Estimates, from a fitted model

ML-estimated formation enthalpy [eV/atom]:
ZnP (P4/mmm, #123), -0.29
Cl20HK7Re3, -1.51
Ni2C3, 0.21
Sr5As3, -1.19
CoCu2GeSe4, -0.32
Rb6As4O9, -1.77
Ga5Tl3, 0.02
BaTa2FeOF13, -3.36